Compound & Space group & Theory & Result \\
\hline
Nd$_2$O$_5$SrZn & No. 140 & ML-DFT-r2SCAN & effective mass of holes in the a–b plane 1.50 m_e \\
CaGe(BO3)2 & R-3 & ML-DFT-HSE06 & estimated SOC-corrected minimum direct gap 7.04 eV \\
Rb2Bi4Te6S & R-3 & ML-r2SCAN+rVV10 & vibrational free energy at 200 K -31.0 meV atom⁻¹ \\
CsO$_4$Rb$_3$Ti & No. 2 & ML-r2SCAN shifted to the HSE06 gap & optical absorption edge at 10 μm⁻¹ (direct transitions only) 5.70 eV \\
Al$_2$Cd$_5$Ni$_{11}$Si$_7$Zr$_{13}$ & No. 62 & ML-DFT-r2SCAN & imaginary part of the dielectric constant at a wavelength of 633 nm 22.3 \\
Al$_2$PoSe$_4$ & No. 87 & ML-r2SCAN+rVV10 & estimated fundamental gap including spin–orbit effects 1.70 eV \\
AuSiY$_2$ & No. 11 & ML-DFT-r2SCAN & ρ 7.22 g/cm3 \\
Ce$_2$Cl$_4$F & No. 40 & ML-r2SCAN+U and HSE06 & intensity of the strongest infrared line 419 km/mol \\